Sr2P2S6 in P21/c, nitrogen at the sulfur position (N(S)) by ML-r2SCAN+rVV10 with HSE06 band edges (remark: further charges may be stable) → ε(0/-) − E_v 1.28 eV
ZnGa4Sb4Se in R3m, C on Sb's site by ML-HSE06 hybrid DFT (remark: further charges may be stable) → ε(0/-) − E_v 0.04 eV
BaSc2Si3O10 in P21/m, Mg on Sc's site by ML-r2SCAN with HSE06 band edges (remark: further charges may be stable) → ε(0/-) − E_v 1.42 eV
Ba6SrZr(BO3)6 in R-3, niobium at the zirconium position (Nb(Zr)) by ML-HSE06 hybrid DFT (remark: further charges may be stable) → ε(0/-) − E_v 4.07 eV
NaP in P212121, Si on P's site by ML-r2SCAN with HSE06 band edges (remark: further charges may be stable) → ε(0/-) − E_v 0.65 eV
beryllium silicon nitride (BeSiN2) in Pna21, gold at the beryllium position (Au(Be)) by ML-r2SCAN with HSE06 band edges (remark: further charges may be stable) → ε(0/-) − E_v 2.87 eV
cadmium diarsenide (CdAs2) in P43212, germanium at the arsenic position (Ge(As)) by ML-r2SCAN with HSE06 band edges (remark: further charges may be stable) → ε(0/-) − E_v 0.45 eV
InCuHgGeS4 in P-1, indium vacancy (V(In)) by ML-r2SCAN with HSE06 band edges (remark: further charges may be stable) → ε(0/-) − E_v 0.27 eV
copper(II) pyrovanadate (Cu2V2O7) in C2/m, molybdenum at the vanadium position (Mo(V)) by ML-r2SCAN with HSE06 band edges (remark: further charges may be stable) → ε(0/-) − E_v 3.14 eV
CaSnF6 in R-3, oxygen at the fluorine position (O(F)) by ML-HSE06 hybrid DFT (remark: further charges may be stable) → ε(0/-) − E_v 5.08 eV
lutetium niobate (LuNbO4) in C2/c, hydrogen in an interstitial position (H(i)) by ML-HSE06 hybrid DFT (remark: further charges may be stable) → ε(0/-) − E_v 4.33 eV
KErO2 in R-3m, carbon at the oxygen position (C(O)) by ML-HSE06 hybrid DFT (remark: further charges may be stable; 4f levels left out) → ε(0/-) − E_v 3.58 eV
K3Ge(OH)S3·H2O in P-1, iron at the germanium position (Fe(Ge)) by ML-r2SCAN with HSE06 band edges (remark: further charges may be stable) → ε(0/-) − E_v 1.81 eV
ScSb in P63mc, interstitial Sb by ML-HSE06 hybrid DFT (remark: further charges may be stable) → ε(0/-) − E_v 0.36 eV
cesium cadmium triiodide (CsCdI3) in C2/m, iodine vacancy (V(I)) by ML-r2SCAN+rVV10 with HSE06 band edges (remark: further charges may be stable) → ε(0/-) − E_v 2.49 eV
Ag2Al2TeS3 in C2, S vacancy by ML-r2SCAN with HSE06 band edges (remark: further charges may be stable) → ε(0/-) − E_v 2.25 eV
DyBi2O4I in P4/mmm, La on I's site by ML-HSE06 hybrid DFT (remark: further charges may be stable; 4f levels left out) → ε(0/-) − E_v 2.25 eV
Be3SnTe4 in Pm, Be vacancy by ML-r2SCAN with HSE06 band edges (remark: further charges may be stable) → ε(0/-) − E_v 0.03 eV
AgCuAl2S4 in R3m, Ag vacancy by ML-HSE06 hybrid DFT (remark: further charges may be stable) → ε(0/-) − E_v 0.10 eV
Bi4Te5Se in Cm, selenium antisite on the tellurium site (Se(Te)) by ML-HSE06 hybrid DFT (remark: further charges may be stable) → ε(0/-) − E_v 0.99 eV
CaBi6O4(PO4)4 in P-1, calcium antisite on the bismuth site (Ca(Bi)) by ML-r2SCAN with HSE06 band edges (remark: further charges may be stable) → ε(0/-) − E_v 0.90 eV
Rb5TlS4 in Pmmn, thallium vacancy (V(Tl)) by ML-HSE06 hybrid DFT (remark: further charges may be stable) → ε(0/-) − E_v 1.82 eV
lithium hexafluorotantalate (LiTaF6) in R-3, tungsten at the tantalum position (W(Ta)) by ML-r2SCAN with HSE06 band edges (remark: further charges may be stable) → ε(0/-) − E_v 7.01 eV
Te2S7 in P21/c, O on S's site by ML-r2SCAN+rVV10 with HSE06 band edges (remark: further charges may be stable) → ε(0/-) − E_v 1.59 eV
Be2(SeO4)F2 in C2/c, fluorine self-interstitial (F(i)) by ML-r2SCAN with HSE06 band edges (remark: further charges may be stable) → ε(0/-) − E_v 2.82 eV
SrAu2SiS4 in C2221, phosphorus at the sulfur position (P(S)) by ML-DD-RSH-CAM (remark: further charges may be stable) → ε(0/-) − E_v 0.45 eV
SrLi6Ca25O31 in P-1, iron at the lithium position (Fe(Li)) by ML-r2SCAN with HSE06 band edges (remark: further charges may be stable) → ε(0/-) − E_v 3.87 eV
copper aluminum sulfide (CuAlS2) in I-42d, gadolinium at the copper position (Gd(Cu)) by ML-r2SCAN with HSE06 band edges (remark: further charges may be stable; 4f levels left out) → ε(0/-) − E_v 2.75 eV
Y4SnSe3O13 in R-3m, tin antisite on the selenium site (Sn(Se)) by ML-r2SCAN with HSE06 band edges (remark: further charges may be stable) → ε(0/-) − E_v 2.11 eV
AgNb3O8 in Ibam, iron at the niobium position (Fe(Nb)) by ML-HSE06 hybrid DFT (remark: further charges may be stable) → ε(0/-) − E_v 0.35 eV
monoclinic calcium gallate, lithium at the calcium position (Li(Ca)) by ML-r2SCAN with HSE06 band edges (remark: further charges may be stable) → ε(0/-) − E_v 1.54 eV
zirconium dioxide (ZrO2) in P21/c, niobium at the zirconium position (Nb(Zr)) by ML-r2SCAN meta-GGA (remark: further charges may be stable) → ε(0/-) − E_v 4.29 eV